Estimates, from a fitted model

# ML-estimated lattice parameter a [ångströms]; ML-estimated volume per atom [Å³]; ML-estimated formation energy [eV/atom]; ML-estimated thermal conductivity [W/(m K)]; ML-estimated shear modulus [gigapascals]
rhombohedral Ag₃GaSr₂ (space group R-3m) 6.13 25.2 -0.30 24.5 19.0
cubic Cu₃Ga₃Mn₂Se₈ (space group F-43m) 5.69 22.6 -0.64 2.50 24.3
tetragonal Bi₅O₅Si₉ (space group P4/n) 6.04 21.1 -0.77 4.87 23.2
cubic Ce₄CoMg (space group F-43m) 14.0 27.3 -0.17 0.91 16.3
cubic MgMn₂O₆Te (space group Fm-3m) 6.9 11.08 -2.0 3.60 72
tetragonal AsGe₃Pt (space group I4mm) 4.58 18.44 -0.28 11.9 41.0
cubic AsCs₃Se₃ (space group P2₁3) 12.0 39.6 -1.1 0.500 6.4
kappa-phase GeHf₉Mo₄ 8.1 19.62 -0.30 9.1 59